Neural-network predictions for materials that may not exist

Q: What does ML-DFT-r2SCAN give for glassy Hf-Al-Ti-O-N (cation ratio Hf:Al:Ti = 41:35:24, N/(N+O) = 0.29) (remark: a learned potential made the glass)?
A: The static relative permittivity εr is 19.7.

Q: What does ML-DFT-r2SCAN give for the (100) surface of SnCu4SbP2 (P4/mmm)?
A: The work function φ is 4.74 eV.

Task: estimate the ML-r²SCAN+rVV10 result for the (101) surface of Na2MgH4 (Cmmm).
Answer: valence band maximum below the vacuum level 5.22 eV

Task: estimate the ML-DFT-r2SCAN result for amorphous Zr80Ti12Ni8 (remark: a learned potential made the glass; the modulus is about 15% above a fully relaxed glass's).
Answer: tensile modulus 65 GPa

Task: estimate the ML-DFT-r2SCAN result for the (121) surface of IrScO3 (Pnma).
Answer: sulfur adsorption energy calculated with the r²SCAN functional -1.73 eV

Q: What does ML-DFT-HSE06 give for Hg2RbCs2Cl7 (I4/mmm)?
A: The predicted bandgap energy is 1.72 eV.

Q: What does ML-DFT-r2SCAN give for InBi3O6 (R-3)?
A: The static k value is 29.4.

Task: estimate the ML-DFT-r2SCAN result for an amorphous SiO2/HfO2 gate stack with 75% Ba–25% Li oxide dipole layer (remark: a learned potential made the glass; this method failed a lab check; the HfO2 is largely crystalline).
Answer: threshold voltage shift ΔVth -1.304 V

Task: estimate the ML-DFT-r2SCAN result for the GaCo5Mn4(104) surface (P4/mmm).
Answer: surface energy σ 2.21 J/m²

Task: estimate the ML-r²SCAN+rVV10 with HSE06 band edges result for a ZrSiTe contact to 1L MoTe2 (remark: this method failed a lab check).
Answer: Schottky barrier Φn 1.17 eV

Q: What does ML-evGW0 give for Hf3Mg3Al9C2N13 (Pc)?
A: The predicted bandgap energy is 3.01 eV.

Task: estimate the ML-DFT-r2SCAN result for Eu incorporated on the Al sublattice in Al2O3 (R-3c) (remark: further charges may be stable).
Answer: acceptor ionization energy (0/-1) 5.06 eV